Ni (100)/1L ZrS2 junction by ML-r2SCAN+rVV10 with HSE06 band edges (remark: this method failed a lab check) -> ΦBn 0.54 eV
monolayer BiOI on Sn(101) by ML-r2SCAN+rVV10 with HSE06 band edges (remark: this method failed a lab check) -> ΦBn -0.37 eV
Ta2Se/1L WSi2N4 junction by ML-r2SCAN+rVV10 with HSE06 band edges (remark: this method failed a lab check) -> ΦBn 0.84 eV
monolayer Sb2Te3 on Hf(0001) by ML-r2SCAN+rVV10 with HSE06 band edges (remark: this method failed a lab check) -> ΦBn -0.17 eV
VN (100)/1L GaSe junction by ML-r2SCAN+rVV10 with HSE06 band edges (remark: this method failed a lab check) -> ΦBn 0.54 eV
Rh (110)/1L MoSSe (S side down) junction by ML-r2SCAN+rVV10 with HSE06 band edges (remark: this method failed a lab check) -> ΦBn 0.71 eV
Pt (100)/1L InSe junction by ML-r2SCAN+rVV10 with HSE06 band edges (remark: this method failed a lab check) -> ΦBn 0.64 eV
monolayer GaSe on Sn(101) by ML-r2SCAN+rVV10 with HSE06 band edges (remark: this method failed a lab check) -> ΦBn 0.83 eV
Y (0001)/1L MoSSe (S side down) junction by ML-r2SCAN+rVV10 with HSE06 band edges (remark: this method failed a lab check) -> ΦBn 0.57 eV
monolayer MoSe2 on Zr(0001) by ML-r2SCAN+rVV10 with HSE06 band edges (remark: this method failed a lab check) -> ΦBn 0.72 eV
Pt (111)/1L SnO junction by ML-r2SCAN+rVV10 with HSE06 band edges (remark: this method failed a lab check) -> ΦBn 1.79 eV
Pt3Sn (111)/1L Sb2Te3 junction by ML-r2SCAN+rVV10 with HSE06 band edges (remark: this method failed a lab check) -> ΦBn -0.02 eV
monolayer Bi2Te3 on Rh(110) by ML-r2SCAN+rVV10 with HSE06 band edges (remark: this method failed a lab check) -> ΦBn -0.48 eV
monolayer arsenene on Au(100) by ML-r2SCAN+rVV10 with HSE06 band edges (remark: this method failed a lab check) -> ΦBn 0.73 eV
NiSi2 (111)/1L PtTe2 junction by ML-r2SCAN+rVV10 with HSE06 band edges (remark: this method failed a lab check) -> ΦBn 0.81 eV
Ag (100)/1L InSe junction by ML-r2SCAN+rVV10 with HSE06 band edges (remark: this method failed a lab check) -> ΦBn 0.12 eV
Bi (0001)/1L GaSe junction by ML-r2SCAN+rVV10 with HSE06 band edges (remark: this method failed a lab check) -> ΦBn 0.64 eV
Td-MoTe2/1L MoSi2N4 junction by ML-r2SCAN+rVV10 with HSE06 band edges (remark: this method failed a lab check) -> ΦBn 1.03 eV
RuO2 (110)/1L Bi2Se3 junction by ML-r2SCAN+rVV10 with HSE06 band edges (remark: this method failed a lab check) -> ΦBn -0.09 eV
monolayer arsenene on W(111) by ML-r2SCAN+rVV10 with HSE06 band edges (remark: this method failed a lab check) -> ΦBn 1.19 eV
PdTe2/1L PdS2 junction by ML-r2SCAN+rVV10 with HSE06 band edges (remark: this method failed a lab check) -> ΦBn 0.73 eV
Ti (10-10)/1L SnS2 junction by ML-r2SCAN+rVV10 with HSE06 band edges (remark: this method failed a lab check) -> ΦBn 0.68 eV
Zn (0001)/1L PtS2 junction by ML-r2SCAN+rVV10 with HSE06 band edges (remark: this method failed a lab check) -> ΦBn 0.66 eV
Al (110)/1L MoSSe (Se side down) junction by ML-r2SCAN+rVV10 with HSE06 band edges (remark: this method failed a lab check) -> ΦBn 0.59 eV